Within ML-r²SCAN+U and HSE06, Sr3LaMn2Mo2O12 [P1] is found to have a highest e$_{31}$,f under substrate clamping of 0.50 C m⁻².
tetragonal LaIn$_2$Ge$_2$AuS$_8$ [No. 82] was studied in ML-r²SCAN+rVV10 and r²SCAN, where its highest e$_{31}$,f under substrate clamping equals 0.80 C m⁻².
Within ML-r²SCAN+rVV10 and r²SCAN, monoclinic BAl$_2$As$_3$ [No. 9] is found to have a highest e$_{31}$,f under substrate clamping of 0.112 C m⁻².
orthorhombic SrYAl$_3$O$_7$ [No. 35] was studied in ML-DFT (r2SCAN), where its highest e$_{31}$,f under substrate clamping equals 0.79 C m⁻².
Within ML-r²SCAN+rVV10 and r²SCAN, rhombohedral Ho$_4$Bi$_6$Te$_{15}$ [No. 146] is found to have a highest e$_{31}$,f under substrate clamping of 0.37 C m⁻².
Zn3Al2O7 [Cmc21] was studied in ML-r²SCAN+U and HSE06, where its highest e$_{31}$,f under substrate clamping equals 0.96 C m⁻².
tetragonal Cu$_2$BAlTe$_4$ [No. 121] was studied in ML-r²SCAN+rVV10 and r²SCAN, where its highest e$_{31}$,f under substrate clamping equals 0.108 C m⁻².
Within ML-r²SCAN+rVV10 and r²SCAN, Li2GaInTe4 [R32] is found to have a highest e$_{31}$,f under substrate clamping of 0.114 C m⁻².
Cu2SnO4 [P4122] was studied in ML-DFT (r2SCAN), where its highest e$_{31}$,f under substrate clamping equals 0.039 C m⁻².
Ag3GeF7 [Cm] was studied in ML-DFT (r2SCAN), where its highest e$_{31}$,f under substrate clamping equals 1.07 C m⁻².
monoclinic GeHPO$_3$ [No. 9] was studied in ML-r²SCAN+rVV10 and r²SCAN, where its highest e$_{31}$,f under substrate clamping equals 0.322 C m⁻².
hexagonal Na$_3$Sr$_3$AlAs$_4$ [No. 186] was studied in ML-r²SCAN+rVV10 and r²SCAN, where its highest e$_{31}$,f under substrate clamping equals 0.303 C m⁻².